Estimates, from a fitted model

The ML-estimated band gap energy associated with GePd₂O₄ is 1.5 electron volts.
For Dy₃Al₀.₅SiS₅.₂₅Te₁.₇₅, the room-temperature ML-estimated forbidden gap is 2.40 eV.
The material of interest, In2Ti2O7, has an ML-estimated band gap of 3.58 electron-volts.
Product: Mg₀.₉₄Co₀.₀₆SO₄
ML-estimated band gap: 5.21 electron volts